Estimates from a network trained on simulations for possibly hypothetical materials.

| Crystal | Space group | Case | Theory | Remark | Result |
|---|---|---|---|---|---|
| hexagonal Al₆Ca₄Ba | #187 | - | ML-DFT (r2SCAN) | - | elastic constant C12 24 GPa |
| tetragonal MoCoMn₂ZrF₁₄ | #107 | - | ML-r2SCAN+U shifted to the HSE06 gap | - | estimated absorption edge offset above Eg 0.390 eV |
| monoclinic Ga₄Au₅Ni | #12 | - | ML-DFT (r2SCAN) | - | density of states at the Fermi level 0.344 per eV per atom |
| Y2Pt2BiSb | Pm | - | ML-DFT (r2SCAN) | - | density of states at the Fermi level 0.0078 per eV per atom |
| orthorhombic Ga₂Ir₂CoHf₃Ge | #38 | - | ML-DFT (r2SCAN) | - | density of states at the Fermi level 0.278 per eV per atom |
| LaCoAs | Pnma | - | ML-DFT (r2SCAN) | - | electrical resistivity times electron MFP 45.9 ×10⁻¹⁶ Ω m² |
| Ba3Rh4Sn4 | I-43m | - | ML-DFT (r2SCAN) | - | reflectance at the dip minimum 40.9 % |
| NaBaB9O15 | R3c | neutral B vacancy, B-rich | ML-DFT (r2SCAN) | - | formation energy before geometry optimization 11.8 eV |
| InₓAl₁₋ₓP (x = 0.625)/InₓGa₁₋ₓP (x = 0.3125) heterojunction on GaP(110) | - | - | ML-HSE06 with spin–orbit coupling | - | estimated bandgap of In₀.₃₁₂₅Ga₀.₆₈₇₅P 1.68 eV |
| orthorhombic InPd₅Ca₆ | #71 | - | ML-DFT (r2SCAN) | - | imaginary part of the interband dielectric function at 2 eV 6.44 |
| HfYB3 | Cmcm | - | ML-DFT (r2SCAN) | - | average imaginary part of the interband relative permittivity (800–2500 nm) 14.9 |
| β-Ga₂O₃(100) with a TiZn₃ overlayer | - | - | ML-r2SCAN with HSE06 band edges | this method failed a lab check | Schottky barrier to the valence band 4.07 eV |